Machine-learning estimates, not calculations

YPd3(110)/CuAu(110) junction by ML-r²SCAN+rVV10 => ideal work of separation 3.1 J/m²
P63/mmc Mo2GaC(0001) on P-3m1 CaI2(0001) by ML-r²SCAN+rVV10 (remark: this method failed a lab check: work of separation) => ideal work of separation 0.4 J/m²
Fd-3m LaPt2(111) on Fm-3m PbF2(111) by ML-r²SCAN+rVV10 (remark: this method failed a lab check: work of separation) => ideal work of separation 1.5 J/m²
CuAlSe2(110)/cubic PbTiO3(110) junction by ML-r²SCAN+rVV10 => ideal work of separation 1.6 J/m²
FePd(001)/ZrSe2(0001) junction by ML-r²SCAN+rVV10 (remark: this method failed a lab check: work of separation) => ideal work of separation 1.7 J/m²
Al(111) on Sr-ended SrHfO3(010) (orthorhombic perovskite structure) by ML-r²SCAN+rVV10 (remark: this method failed a lab check: a work of adhesion's change between two substrates) => ideal work of separation 1.1 J/m²
HfRu(110)/NbPd3(001) junction by ML-r²SCAN+rVV10 => ideal work of separation 4.6 J/m²
Re(0001)/K2SO4(001) junction by ML-r²SCAN+rVV10 (remark: this method failed a lab check: work of separation) => ideal work of separation 0.5 J/m²
Bi2Ru2O7(100)/Y2Ti2O7(100) junction by ML-r²SCAN+rVV10 (remark: this method failed a lab check: work of separation) => ideal work of separation 1.5 J/m²
Mo2C(101)/Gd2BiO2(101) junction by ML-r²SCAN+rVV10 => ideal work of separation 2.4 J/m²
Cr3C2(001)/Pd20Te7(11-20) junction by ML-r²SCAN+rVV10 => ideal work of separation 3.2 J/m²
Fm-3m LuS(100) on I41/amd Sn(100) by ML-r²SCAN+rVV10 => ideal work of separation 1.4 J/m²
FeNi3(100)/Ba3SnO(100) junction by ML-r²SCAN+rVV10 => ideal work of separation 2.1 J/m²
I-42m Cu2HgGeS4(110) on Fd-3m Si(100) by ML-r²SCAN+rVV10 => ideal work of separation 1.5 J/m²
RuO2(110)/ZrB2(10-11) junction by ML-r²SCAN+rVV10 => ideal work of separation 3.1 J/m²
6H SiC(10-10)/AlGaN2(010) [wurtzite (10-10)] junction by ML-r²SCAN+rVV10 => ideal work of separation 4.3 J/m²
Cmcm ZrSi(010) on F-43m ZnTe(110) by ML-r²SCAN+rVV10 (remark: this method failed a lab check: work of separation) => ideal work of separation 0.7 J/m²
Fm-3m Ir(110) on Fm-3m Pt(110) by ML-r²SCAN+rVV10 => ideal work of separation 6.1 J/m²
In(101)/CrCl3(0001) junction by ML-r²SCAN+rVV10 (remark: this method failed a lab check: work of separation) => ideal work of separation 0.3 J/m²
Ti(10-10)/Ga4GeO8(001) junction by ML-r²SCAN+rVV10 (remark: this method failed a lab check: work of separation) => ideal work of separation 4.1 J/m²
P213 RuSi(100) on R-3m LaCuO2(11-20) by ML-r²SCAN+rVV10 => ideal work of separation 1.3 J/m²
4H-structured SiC(10−10) with a Pd(001) overlayer by ML-r²SCAN+rVV10 (remark: this method failed its lab check) => ideal work of separation 3.5 J/m²
LuMg(111)/ZnV2O6(10-1) junction by ML-r²SCAN+rVV10 (remark: this method failed a lab check: work of separation) => ideal work of separation 4.1 J/m²
TiAl(101)/YGe(111) junction by ML-r²SCAN+rVV10 => ideal work of separation 2.4 J/m²
R-3m Sb(0001) on P6/mmm LaGa2(0001) by ML-r²SCAN+rVV10 => ideal work of separation 1.8 J/m²
Fm-3m CeO2(110) on P4mm PbTiO3(100) by ML-r²SCAN+rVV10 => ideal work of separation 1.9 J/m²
BiInO3(110)/CsPbCl3(100) junction by ML-r²SCAN+rVV10 => ideal work of separation 0.5 J/m²
In(110)/K3Bi(0001) junction by ML-r²SCAN+rVV10 (remark: this method failed a lab check: work of separation) => ideal work of separation 0.8 J/m²
Li(111)/YCu5(11-21) junction by ML-r²SCAN+rVV10 => ideal work of separation 1.9 J/m²
Fm-3m Al(111) on Pca21 ZrO2(210) by ML-r²SCAN+rVV10 (remark: this method failed a lab check: work of separation) => ideal work of separation 1.3 J/m²
Li(100)/HfH2(101) junction by ML-r²SCAN+rVV10 => ideal work of separation 1.3 J/m²
WB(001)/TmNiSb(100) junction by ML-r²SCAN+rVV10 (remark: this method failed a lab check: work of separation) => ideal work of separation 2.8 J/m²